Estimated by a model fitted to DFT

According to ML-predicted r2SCAN+rVV10, hexagonal Ti2AlC(0001) on CsCl-type TiTc(110) has a work of separation per unit area of 4.8 J/m2.